Within ML-DFT-r2SCAN, a film of GaOs on amorphous Al2O3, with 7 O/nm² at the interface (remark: a learned potential made the glass; this method failed a lab check) is found to have an effective work function (EWF) of 5.02 eV.

Within ML-DFT-r2SCAN, K2FeV5O14·5H2O (P-1) is found to have a formation energy per atom of -1.86 eV/atom.

Within ML-DFT-r2SCAN, a LaOs2/AlN(000-1) Schottky contact is found to have an interfacial energy of 1.42 J m⁻².

amorphous Si38Se7S55 was studied in ML-DFT-HSE06 (remark: a learned potential made the glass), where its predicted electronic gap not counting tail states equals 3.43 eV.

Within ML-DFT-r2SCAN, the (100) neodymium aluminum oxide surface (Pnma) (from the bulk band edges) (remark: 4f levels left out) is found to have an E_vac − E_VBM of 6.92 eV.

Gold diffusing interstitially in W2Au (Cmme) (path: the easiest) was studied in ML-r2SCAN on a learned potential's paths, where its diffusion barrier equals 0.31 eV.

Pd on Sr's site in Sr2Al4Si5O18 (Cccm) was studied in ML-r2SCAN with HSE06 band edges (remark: further charges may be stable), where its E(+/0) - E_VBM equals 1.05 eV.

BiSb3Se6 (R-3m) was studied in ML-r2SCAN+rVV10, where its isotropic average of the lattice thermal conductivity tensor at room temperature without isotopic disorder (phonon Boltzmann equation, r2SCAN meta-GGA) equals 1.18 W/(m K).

Within ML-r2SCAN+rVV10 with HSE06 band edges, single-layer BiOBr contacted by Ru(0001) (remark: this method failed a lab check) is found to have an electron Schottky barrier of -0.49 eV.

glassy silicon hafnium oxide (Hf/(Si+Hf) = 0.36) was studied in ML-DFT-r2SCAN (remark: a learned potential made the glass), where its ε(0) equals 7.06.

Within ML-DFT-r2SCAN, melt-quenched amorphous Fe–W–Ta–Mo (59 at.% Fe, 33 at.% W, 5 at.% Ta and 3 at.% Mo) (remark: a learned potential made the glass) is found to have an E_form of 0.31 eV/atom.

Within ML-DFT-r2SCAN, a HfSi/GaN(10-10) Schottky contact is found to have an interfacial energy of 0.95 J m⁻².

the (01-11) Au2Rh3Sn surface (P-3m1) was studied in ML-r2SCAN+rVV10, where its surface formation energy equals 1.82 J m⁻².

The (010) surface of Ti2CoTe4 (Cm) was studied in ML-RPBE, where its ΔE_OH* (RPBE) equals -1.20 eV.

2L-ThZrS6 was studied in ML-r2SCAN+rVV10 (remark: this method failed a lab check), where its W_sep equals 0.303 J m⁻².

the (11-20) ScMgAl surface (P63/mmc) was studied in ML-DFT-r2SCAN, where its vacuum work function equals 4.04 eV.

Ca6Zn2Ni2Sn7 (C2/c) was studied in ML-DFT-r2SCAN, where its K_0 equals 54 GPa.

Ca2Ga2Se2S3 (P-3m1) was studied in ML-r2SCAN+rVV10, where its modulus of rigidity (G) equals 21.6 GPa.

Within ML-DFT-r2SCAN, Ca2In on F-terminated diamond(001) is found to have an interfacial energy of -3.44 J m⁻².

Within ML-r2SCAN+rVV10, Ca3Be2Ir4 (P-3m1) is found to have a predicted energy band gap of 0.00 eV.

Zr4CuAl2 (I4mm) was studied in ML-DFT-r2SCAN, where its predicted energy band gap equals 0.00 eV.

Within ML-r2SCAN+rVV10, glassy Hf-B-O-N (cation ratio Hf:B = 91:9, N/(N+O) = 0.32) (remark: a learned potential made the glass) is found to have a volumetric mass density of 9.47 g/cm^3.

a film of Ti3Rh on amorphous ZrO2 was studied in ML-DFT-r2SCAN (remark: a learned potential made the glass), where its unrelaxed interfacial separation energy per unit area equals 4.18 J m⁻².

CuAuF5 (P-1) was studied in ML-DFT-r2SCAN, where its effective mass of a hole (m*_h) equals 5.1 mₑ.

the (100) ScMnFeC2 surface (I-4m2) was studied in ML-DFT-r2SCAN, where its surface formation energy equals 2.06 J m⁻².

Within ML-DFT-r2SCAN, glassy HfSiLaOx (Hf:Si:La = 80:17:3) (remark: a learned potential made the glass) is found to have an ε(0) of 16.0.

Within ML-r2SCAN+rVV10, P-6m2 MoP(10-11) on Pnnm NiSb2(101) (remark: this method failed a lab check) is found to have an ideal work of separation of 2.22 J m⁻².

Within ML-DFT-r2SCAN, a film of largely disordered Y3Rh on amorphous HfO2 (remark: a learned potential made the glass) is found to have an unrelaxed interfacial separation energy per unit area of 3.99 J m⁻².

LaAl0.75In0.25O3/Ba0.5Sr0.5TiO3 on SrTiO3(001) was studied in an ML model of a dielectric-dependent hybrid+SOC (remark: this method failed a lab check), where its conduction-band offset (Ba0.5Sr0.5TiO3 minus LaAl0.75In0.25O3) equals -2.72 eV.

Within an ML model of the study of a defect (r2SCAN, against HSE06's band edges), an interstitial chlorine atom (Cl_{i}) in In3GaO6 (Ia-3) (remark: further charges may be stable) is found to have an E_f(defect) at E_F = (E_V + E_C)/2 for the most favorable chemical potentials of 4.61 eV.

Within ML-r2SCAN+rVV10, Si2SnGeH32C44 (I-42d) is found to have a predicted energy band gap of 3.59 eV.

Within ML-r2SCAN with hybrid band edges, amorphous Al0.6La0.4O1.5 on InP (remark: a learned potential made the glass; this method failed a lab check) is found to have a CBO (barrier for electrons) of 2.83 eV.